Machine-learning estimates for known or invented materials (not calculations).

According to ML-r²SCAN, Cs2Pd(CN)4Br2 (C2/c) has an elastic constant (C13) of 9 GPa.
At the ML-r2SCAN+rVV10 level, Ti3Cu4Zn (P4/mmm) shows an elastic constant (C13) of 125 GPa.
According to ML-r²SCAN, Sc3FeIr2Ge3 (Amm2) has an elastic constant (C13) of 104 GPa.
At the ML-r²SCAN level, La5Ni5Zn2 (C2/m) shows an elastic constant (C13) of 51 GPa.
According to ML-r²SCAN, HfCa2FeRh2Al3 (P-3m1) has an elastic constant (C13) of 48 GPa.
At the ML-r²SCAN level, Pd3P (Pmmn) shows an elastic constant (C13) of 146 GPa.
At the ML-r2SCAN+rVV10 level, Ba3Ga2Sb4 (Pnma) shows an elastic constant (C13) of 20 GPa.
At the ML-r²SCAN level, YNi2Mo2AsP2 (P21/c) shows an elastic constant (C13) of 124 GPa.
According to ML-r²SCAN, RuGe2S4 (I-42m) has an elastic constant (C13) of 20 GPa.
At the ML-r²SCAN level, Hf6ScAs2 (P-62m) shows an elastic constant (C13) of 87 GPa.
At the ML-r²SCAN level, La3Zr6Sc3Co2Te4 (Cm) shows an elastic constant (C13) of 48 GPa.
According to ML-r²SCAN, Y5Si2B8 (P4/mbm) has an elastic constant (C13) of 50 GPa.
At the ML-r²SCAN level, LiZr2Ta2C10 (P31m) shows an elastic constant (C13) of 43 GPa.
At the ML-r²SCAN level, LaY2Ag3 (P4/mmm) shows an elastic constant (C13) of 53 GPa.
At the ML-r²SCAN level, Mn3Pd12Pt (P4/mmm) shows an elastic constant (C13) of 146 GPa.
At the ML-r²SCAN level, BaPbMoO6 (P312) shows an elastic constant (C13) of 48 GPa.